crystal, symmetry, theory, remark, maximum on-site magnetic moment [Bohr magnetons]
Co2CuGe3, P212121, ML-r²SCAN, -, 0.63
Ra4Th2IrO12, C2/m, ML-r²SCAN, -, 0.86
LiMnPt₂, "P4/mmm, No. 123", ML-r²SCAN, -, 4.0
ordered Ca₃FeGa₀.₂₅Al₀.₇₅Zr₂HfO₁₂, "C2, No. 5", ML-r2SCAN+U, -, 3.9
CoZn₅Sb, "P4/mmm, No. 123", ML-r²SCAN, -, 1.08
LiMn3Al3V2GeMo2, C2, ML-r²SCAN, -, 3.29
SmCoP₃, "I4mm, No. 107", ML-LDA, 4f moments left out, 0.317
MnNi4Sn3B6C2O24, R-3, ML-r²SCAN, -, 4.1
ScRu₂Si, "P4/mmm, No. 123", ML-r²SCAN, -, 0.247
CuMnCaO4, Imma, ML-r²SCAN, -, 2.53
Ti₂Al₃Co₂MoO₁₂, "P1̄, No. 2", ML-r2SCAN+U, -, 2.54
La₂GdIn₃Fe₆, "P3̄m1, No. 164", ML-r2SCAN+rVV10, -, 7.3
Sc2Cd10In3Cu15O20, P2/m, ML-r²SCAN, -, 0.302
Tb₂FeIrSi₂, "Pmn2₁, No. 31", ML-r²SCAN, 4f moments left out, 2.42
RbCrF₄, "P2₁/c, No. 14", ML-r2SCAN+U, -, 2.41
Na₆Co₂Cu₃Ge₄O₁₅, "Fmmm, No. 69", ML-r2SCAN+U, -, 2.61
Mn₂In₂Co₇O₁₆, "Pna2₁, No. 33", ML-r2SCAN+U, -, 3.39
CrAsO3, P3m1, ML-r2SCAN+U+rVV10, -, 2.46
CuMgNiTe3, P-6c2, ML-r2SCAN+rVV10, -, 0.63
NbYFe₂Co₄, "I4/mmm, No. 139", ML-r²SCAN, -, 3.07
Mn₂₁B₆Sb₂, "Fm3̄m, No. 225", ML-r²SCAN, -, 3.53
Tm₂OsO₅, "C2/m, No. 12", ML-r²SCAN, 4f moments left out, 0.79
LaCaCuSi, "R3m, No. 160", ML-r2SCAN+rVV10, -, 0.076
Ba₄SrFeSc₂O₁₂, "R3̄m, No. 166", ML-r2SCAN+U, -, 2.57
Ba₃₃Mn₄GeO₃₈, "R3, No. 146", ML-r2SCANh, -, 4.0
AlVScO4, P4122, ML-r2SCAN+U, -, 2.14
CoAlVO₄, "I2₁3, No. 199", ML-r²SCAN, -, 2.40
Co₄Mg, "I4/m, No. 87", ML-r²SCAN, -, 1.88
Hf₂CuMnAl₂, "Amm2, No. 38", ML-r²SCAN, -, 3.26
Zr12Sn2RuSiO32, C2, ML-r²SCAN, -, 1.12
UZr₇Ge₁₆, "P6/mmm, No. 191", ML-r²SCAN, -, 2.07
Mg₃MoS₆, "R3, No. 146", ML-r²SCAN, -, 1.04